Estimates, from a fitted model

# ML-estimated volume per atom [Å³]; ML-estimated enthalpy of formation [eV/atom]; ML-estimated elastic modulus [GPa]; ML-estimated Debye temperature Θ_D [K]
V3In5Te5Br10: 31.0 -0.78 24.3 133
Tl4V5CdBrO15: 17.43 -1.95 45.5 240
Sr10Li6Ca9Mg6Si14: 25.5 -0.47 72 363
CCl2Fe2H10Li3O11: 10.33 -1.41 44.7 393
SrCaNiH4: 12.92 -0.54 86 418
SmAgP2: 19.48 -0.86 123 319
InH4C6SeS2Cl4 (P2_12_12_1, #19): 17.67 -0.19 14.6 181
TmBe3Sb3: 20.4 -0.34 105 309
Tl2Mo3Se12: 26.6 -0.34 26.2 149
Pr2Al0.4Si2.5N3.6O3.5: 13.08 -2.48 179 523
CsCeSnS4: 29.8 -1.54 34.5 188
NaAl6S4Br6H8: 21.9 -0.87 19.0 200
Ba0.5589Ca0.0621Cd0.3Sr0.079F2: 16.09 -3.64 70 288
Ba2GeCl2S3: 27.9 -1.90 41.9 225
FeH4(FO)2 (C2/m, #12): 9.06 -1.52 52 413
In2Te3H6O12: 12.03 -1.25 54 281
GdCuLa2O8: 13.71 -2.60 121 361
Sr2Si8Ru7: 16.04 -0.63 205 405
KAlPO4(OCl): 14.49 -2.54 75 442
Ti0.05V0.95C: 9.38 -0.54 444 921
Fe2Ni(SbO4)2: 11.09 -1.58 188 486
V6Co4Cu3O24: 12.10 -1.85 102 420
Ca2ScRuO6: 11.89 -2.78 201 551
Ca2ZnMoO6: 11.66 -2.60 157 467